# Approximate values from a learned model for materials that may not exist (not first-principles results)

With ML-r²SCAN, we obtain for KSr₂Hg₂V₃O₁₂ (I4₁/acd) an electron band mass of 1.53 m₀.
With ML-r²SCAN+rVV10, we obtain for Ga₂Se₅ (Cc) an electron band mass of 0.46 m₀.